Cd5V4O15 (space group P-3m1), Cd migration by the vacancy mechanism, charge: 2, path: the easiest by ML-HSE06 on a learned potential's paths → activation energy for migration 0.87 eV
Ba4TiGeO8 (space group No. 2), barium vacancy diffusion, ion charge: 2, path: the easiest by ML-HSE06 on a learned potential's paths → activation energy for migration 1.27 eV